Compound  Space group  Functional  Result
RhTaO4  P21  ML-r²SCAN  ρ 8.8 g/cc
Mg2MnAu2V3O2(PO4)4(OH)F  Pm  ML-r2SCAN+U  magnetisation μ0M 0.14 T
LiAgIn2O4  I-4  ML-r2SCAN+rVV10 shifted to the HSE06 gap  direct contribution to the absorption coefficient at 589 nm 6 per μm
Sr3Mg3MnCoSn3  P63mc  ML-r²SCAN  44 component of the elastic stiffness tensor in Voigt notation 29 GPa
C3Na2F3N3S  Pnnm  ML-r2SCAN + spin-orbit coupling  SOC-induced spin-splitting parameter α (conduction band) 0.000 eV Å
MoCo3  Pnma  ML-HSE  predicted smallest direct gap including spin–orbit coupling (SOC) 0.7 eV
KMg2Cl6  P-31m  ML-HSE  predicted minimum vertical gap between the valence and conduction bands 1.0 eV
CoSn2F6  P-1  ML-r2SCAN+U+rVV10  mean-field estimate of the ordering temperature 7 K